Properties predicted by machine learning (not calculations).

With ML-r²SCAN, we obtain for CrFeB$_{8}$ (space group #14) a ρ(300 K) of 31.9 μΩ·cm.

With ML-r2SCAN+rVV10, we obtain for P6$_{3}$/mmc Hf(0001)/P-4m2 InGaSb$_{2}$(100) [zincblende (110)] (remark: this method failed a lab check) an ideal work of separation of 2.32 J/m2.

With ML-r2SCAN with HSE06 band edges, we obtain for the PtBi$_{2}$/SiGe(100) interface (remark: this method failed a lab check) an electron Schottky barrier of 0.81 eV.

Calculations on NpHIBr (space group #160) with ML-r2SCAN+rVV10 yield an electron band mass of 12.4 m₀.

Calculations on amorphous TiO$_{2}$-doped CaO (15 mol% TiO$_{2}$) with ML-r2SCAN+rVV10 (remark: a learned potential made the glass) yield a mass density (ρ) of 3.06 g cm⁻³.

Calculations on a-Te$_{91}$Sn$_{9}$ with ML-r2SCAN+rVV10 (remark: a learned potential made the glass) yield a mass density (ρ) of 5.89 g cm⁻³.

With ML-r2SCAN+rVV10, we obtain for Ba$_{6}$Ru$_{3}$S$_{8}$F$_{7}$ (space group #12) an incompressibility of 63 GPa.

With ML-HSE06 + spin-orbit coupling, we obtain for the InAs/Al$_{0.75}$Ga$_{0.25}$As$_{0.8125}$Sb$_{0.1875}$ interface on a (001) In$_{0.75}$Al$_{0.25}$As substrate (remark: this method failed a lab check) a ΔE$_{v}$ (InAs relative to Al$_{0.75}$Ga$_{0.25}$As$_{0.8125}$Sb$_{0.1875}$) of 0.09 eV.

With ML-r2SCAN+rVV10, we obtain for a-Te$_{59}$S$_{32}$Ge$_{9}$ (remark: a learned potential made the glass) a mass density (ρ) of 4.71 g cm⁻³.

With ML-r2SCAN+rVV10 with HSE06 band edges, we obtain for GaTe monolayer on a Ti$_{3}$C$_{2}$Cl$_{2}$ electrode (remark: this method failed a lab check) an electron Schottky barrier of 1.04 eV.

Calculations on Mn$_{2}$Fe$_{3}$Rh$_{3}$ (space group #166) with ML-r²SCAN yield an elastic shear modulus of 86 GPa.

With ML-r²SCAN, we obtain for the RhPb$_{2}$/In$_{2}$AsP(110) interface an energy per unit interface area of 0.50 J/m2.

Calculations on the GaP$_{0.875}$As$_{0.125}$/Mg$_{0.8125}$Zn$_{0.1875}$S interface on a (001) GaAs substrate with ML-HSE06 + spin-orbit coupling (remark: this method failed a lab check) yield a ΔE$_{c}$ (Zn$_{0.1875}$Mg$_{0.8125}$S relative to GaAs$_{0.125}$P$_{0.875}$) of 0.33 eV.

Calculations on a-Si$_{47}$Te$_{41}$Ge$_{12}$ with ML-r2SCAN+rVV10 (remark: a learned potential made the glass) yield a Young's modulus E of 38.2 GPa.

With ML-r2SCAN+rVV10, we obtain for a-SnO$_{2}$-Ga$_{2}$O$_{3}$-ZrO$_{2}$-In$_{2}$O$_{3}$ (molar ratio 53.2:20.9:20.3:5.7) (remark: a learned potential made the glass) a mass density (ρ) of 6.06 g cm⁻³.

With ML-GGA-PBEsol, we obtain for Ag3Ti2In (space group P2/c) an incompressibility of 115 GPa.

Calculations on Cs$_{3}$Al$_{3}$Sn$_{3}$Se$_{4}$S$_{8}$ (space group #82) with ML-r2SCAN+rVV10 yield an elastic shear modulus of 10.0 GPa.

With ML-HSE, we obtain for a (10-10) slab of ZnAt$_{2}$ (space group #164) (from the bulk band edges) an ionization potential (IP) of 6.24 eV.

With ML-r²SCAN, we obtain for (Ti,Tm)O$_{x}$-inserted amorphous SiO$_{2}$/HfO$_{2}$ (inserted cations: 75% Ti, 25% Tm) (remark: a learned potential made the glass; this method failed a lab check; the HfO2 is largely crystalline) a threshold voltage shift of -0.074 V.

With ML-r2SCAN+rVV10, we obtain for amorphous Si74Ti22Mo4 oxide (remark: a learned potential made the glass) a formation energy of -3.00 eV per atom.

With ML-r2SCAN+rVV10, we obtain for Pnnm RuSb2(110) on R-3m KDyS2(10-14) (remark: this method failed a lab check) an ideal work of separation of 0.44 J/m2.

With ML-r2SCAN+rVV10, we obtain for Mg$_{4}$SnO$_{5}$ (space group #14) a predicted band gap of 1.84 eV.

Calculations on Dy2Pt2O5 (space group P42/m) with ML-HSE yield an ε$_{∞}$ of 5.70.

With ML-HSE, we obtain for Mg$_{4}$Ga$_{3}$In$_{5}$O$_{16}$ (space group #1) a formation enthalpy of -2.04 eV per atom.

With ML-r2SCAN+rVV10, we obtain for a (100) slab of CsEuPS$_{3}$ (space group #14) an ionization potential (IP) of 1.93 eV.

With ML-r2SCAN+rVV10, we obtain for the dilute limit of Co doping in bismuth (space group #166) a solution energy relative to the elemental solute of 2.28 eV.

With ML-HSE06 + spin-orbit coupling, we obtain for the Ga$_{0.375}$In$_{0.625}$As/In$_{0.0625}$Al$_{0.9375}$As$_{0.25}$P$_{0.75}$ interface on a (001) GaAs substrate (remark: this method failed a lab check) a ΔE$_{c}$ (In$_{0.0625}$Al$_{0.9375}$As$_{0.25}$P$_{0.75}$ relative to In$_{0.625}$Ga$_{0.375}$As) of 0.34 eV.

Calculations on SnTi$_{3}$O$_{8}$ (space group #71) with ML-r²SCAN yield an electron band mass of 1.27 m₀.

With ML-r2SCAN with HSE06's shift, we obtain for a-Sb$_{46}$As$_{36}$Se$_{18}$ (remark: a learned potential made the glass; this method failed a lab check) a predicted E$_{Tauc}$ of 0.37 eV.

Calculations on HfS$_{2}$ monolayer on a CoSi$_{2}$(110) electrode with ML-r2SCAN+rVV10 yield a work of separation without relaxation of 0.53 J/m2.

Calculations on Sc$_{6}$Mn$_{21}$C$_{26}$ (space group #225) with ML-r²SCAN yield an elastic shear modulus of 158 GPa.

With ML-r2SCAN with HSE06 band edges, we obtain for chromium incorporated on the copper sublattice (Cr$_{\mathrm{Cu}}$) in CuBSe$_{2}$ (space group #33) (remark: further charges may be stable) a trap level E$_{t}$ − E$_{v}$ (+/0) of 0.64 eV.